Machine-learning estimates for materials that may not exist.

At the ML-HSE06 with spin–orbit coupling level, the In0.4375Al0.5625As0.4375Sb0.5625/Mg0.75Zn0.25Se heterojunction (substrate: In0.0625Ga0.9375Sb(001)) (remark: this method failed a lab check) shows a hole barrier from the first layer into the second of 1.60 eV.
At the ML-r²SCAN+rVV10 with HSE06 band edges level, Bi4Si3O12(100) with an YZn(110) overlayer (remark: this method failed a lab check) shows an electron barrier of 1.72 eV.
At the ML-r²SCAN+rVV10 with HSE06 band edges level, the Ba3Nb2O8(0001)/As2Te3(001) heterojunction shows a valence offset (film less substrate) of -1.86 eV.
According to ML-r²SCAN+rVV10, amorphous Ba79Ta21 oxide (remark: a learned potential made the glass) has a Young's modulus of 43.0 GPa.
According to ML-r²SCAN+rVV10, Te-La-Ge-O glass (cation ratio Te:La:Ge = 61:27:12) (remark: a learned potential made the glass) has a Young's modulus of 47.6 GPa.
According to ML-r²SCAN, a neutral S vacancy (VS) in Cu2WS5 [C2/m] (S-rich) has a formation energy of 1.35 eV.
According to ML-r²SCAN, La11Ir4In9 [Cmmm] has a plasma frequency of 2.41 eV.
According to ML-r²SCAN+rVV10, Mg(0001) on TaN(001) (rock salt structure) (remark: this method failed a lab check) has a work of separation of 1.56 J/m².
At the ML-r²SCAN level, Bi in dilute solid solution in lanthanum [P63/mmc] shows a heat of solution from its element of -2.14 eV.
At the ML-r²SCAN+rVV10 level, Ge-Se-Sb-Te glass (35 at.% Se, 22 at.% Sb and 4 at.% Te, balance Ge) (remark: a learned potential made the glass) shows a Young's modulus of 32.0 GPa.
At the ML-HSE06 with spin–orbit coupling level, the Ga0.5625In0.4375As/ZnSe0.75S0.25 heterojunction (substrate: Ge0.875Sn0.125(110)) (remark: this method failed a lab check) shows a hole barrier from the first layer into the second of 1.03 eV.
According to ML-HSE06, H26C36SeSBr2 [P-1] has a predicted band gap of 2.00 eV.
At the ML-r²SCAN+rVV10 level, a film of Ru(0001) on Hf-terminated HfB2(0001) (aluminium diboride structure) (remark: this method failed a lab check) shows a work of separation of 5.71 J/m².
At the ML-r²SCAN level, CaHgO2 [R-3m] shows an electronic permittivity of 3.91.
At the ML-r²SCAN+rVV10 level, amorphous La66Si34 oxynitride with 22% N (remark: a learned potential made the glass) shows a Young's modulus of 84 GPa.
According to ML-HSE06, barium nitride hydride [R-3m] has a predicted band gap of 1.86 eV.